Approximate values from a learned model for possibly hypothetical materials (not first-principles results)

ML-DFT (r2SCAN) run on Sr4PLa3 in Pmm2 finished: universal elastic anisotropy (AU) = 1.1
ML-DFT (r2SCAN) run on Cr2ZrNi9 in P4/mmm finished: universal elastic anisotropy (AU) = 0.7
ML-DFT (r2SCAN) run on Th5Sn4 in P6_3/mcm finished: universal elastic anisotropy (AU) = 0.11
ML-DFT (r2SCAN) run on CdRh2S4 in Fd-3m finished: universal elastic anisotropy (AU) = 0.25
ML-DFT (r2SCAN) run on Y4MgPdCu2 in R-3m finished: universal elastic anisotropy (AU) = 0.14
ML-DFT (r2SCAN) run on Ir3Zn2Ga in Cmmm finished: universal elastic anisotropy (AU) = 0.21
ML-DFT (r2SCAN) run on Rh8Pd in I4/mmm finished: universal elastic anisotropy (AU) = 0.3
ML-DFT (r2SCAN) run on HoAu3Pd7 in R-3c finished: universal elastic anisotropy (AU) = 0.7
ML-DFT (r2SCAN) run on Sc2Ni9Ga in P4/mmm finished: universal elastic anisotropy (AU) = 0.7
ML-DFT (r2SCAN) run on TlAgZn2O4 in I-42m finished: universal elastic anisotropy (AU) = 2.0
ML-DFT (r2SCAN) run on CaSc2Cu3 in P4/mmm finished: universal elastic anisotropy (AU) = 0.12
ML-DFT (r2SCAN) run on Ti2Ir5ZnB2 in P4/mbm finished: universal elastic anisotropy (AU) = 0.16